{"compound": "ZrVSi/AlGaN2(000-1) metal-semiconductor junction", "method": "ML-r2SCAN", "interface energy [J/m²]": 0.38}
{"compound": "Ru2Si/3C-SiC(001) metal-semiconductor junction", "method": "ML-r2SCAN", "interface energy [J/m²]": 1.61}
{"compound": "Sc2Pt/GaN(0001) metal-semiconductor junction", "method": "ML-r2SCAN", "interface energy [J/m²]": -0.64}
{"compound": "LuSi/CdSe(0001) metal-semiconductor junction", "method": "ML-r2SCAN", "interface energy [J/m²]": -1.22}
{"compound": "ZrBi/InGaAs2(001) metal-semiconductor junction", "method": "ML-r2SCAN", "interface energy [J/m²]": -0.04}
{"compound": "LuB2 on SiGe(001)", "method": "ML-r2SCAN", "interface energy [J/m²]": 1.25}
{"compound": "TaNi2/AlGaSb2(110) metal-semiconductor junction", "method": "ML-r2SCAN", "interface energy [J/m²]": 0.74}
{"compound": "Ca2N on InP(001)", "method": "ML-r2SCAN", "interface energy [J/m²]": -0.80}
{"compound": "Pt7Cu/ZnO(0001) metal-semiconductor junction", "method": "ML-r2SCAN", "interface energy [J/m²]": 1.39}
{"compound": "Mo/4H-SiC(0001) metal-semiconductor junction", "method": "ML-r2SCAN", "interface energy [J/m²]": 1.86}
{"compound": "LaGe on N-terminated diamond(001)", "method": "ML-r2SCAN", "interface energy [J/m²]": 1.80}
{"compound": "V3Ge on AlGaSb2(110)", "method": "ML-r2SCAN", "interface energy [J/m²]": 1.09}
{"compound": "ZrPd3/AlGaN2(10-10) metal-semiconductor junction", "method": "ML-r2SCAN", "interface energy [J/m²]": 1.49}
{"compound": "TiGa3 on diamond(001)", "method": "ML-r2SCAN", "interface energy [J/m²]": 3.73}
{"compound": "HfGe2/Si(001) metal-semiconductor junction, with segregated C", "method": "ML-r2SCAN", "interface energy [J/m²]": 0.87}
{"compound": "VB/α-Ga2O3(11-20) metal-semiconductor junction", "method": "ML-r2SCAN", "interface energy [J/m²]": -0.18}
{"compound": "VB/BeTe(110) metal-semiconductor junction", "method": "ML-r2SCAN", "interface energy [J/m²]": 2.39}
{"compound": "Lu/InAlP2(001) metal-semiconductor junction", "method": "ML-r2SCAN", "interface energy [J/m²]": -2.74}
{"compound": "YH2/ZnO(10-10) metal-semiconductor junction", "method": "ML-r2SCAN", "interface energy [J/m²]": -3.59}
{"compound": "Ho on β-Ga2O3(100)", "method": "ML-r2SCAN", "interface energy [J/m²]": -6.92}
{"compound": "Ir on ZnO(0001)", "method": "ML-r2SCAN", "interface energy [J/m²]": 2.38}
{"compound": "TiSi2/CdSe(10-10) metal-semiconductor junction", "method": "ML-r2SCAN", "interface energy [J/m²]": 0.74}
{"compound": "ZrRh3 on InGaAs2(001)", "method": "ML-r2SCAN", "interface energy [J/m²]": 0.30}
{"compound": "Pd2B/H-terminated diamond(111) metal-semiconductor junction", "method": "ML-r2SCAN", "interface energy [J/m²]": 0.25}
{"compound": "Hf5Ge3/InAlP2(001) metal-semiconductor junction", "method": "ML-r2SCAN", "interface energy [J/m²]": 0.04}
{"compound": "TaB2 on Ga2AsSb(110)", "method": "ML-r2SCAN", "interface energy [J/m²]": 1.26}
{"compound": "Fe/4H-SiC(000-1) metal-semiconductor junction", "method": "ML-r2SCAN", "interface energy [J/m²]": 4.29}
{"compound": "Pt2Te3/AlN(10-10) metal-semiconductor junction", "method": "ML-r2SCAN", "interface energy [J/m²]": 2.24}
{"compound": "TiGa3/Si(110) metal-semiconductor junction", "method": "ML-r2SCAN", "interface energy [J/m²]": 0.97}
{"compound": "Hf/diamond(001) metal-semiconductor junction", "method": "ML-r2SCAN", "interface energy [J/m²]": 2.00}
{"compound": "LaZn/6H-SiC(0001) metal-semiconductor junction", "method": "ML-r2SCAN", "interface energy [J/m²]": 1.37}
{"compound": "Pt5Ga3/H-terminated diamond(110) metal-semiconductor junction", "method": "ML-r2SCAN", "interface energy [J/m²]": 0.24}